Within ML-DFT (r2SCAN), monoclinic Ba4O(AsO4)2 in P21 (remark: without LO-TO splitting) is found to have a top optical phonon of 843 cm-1.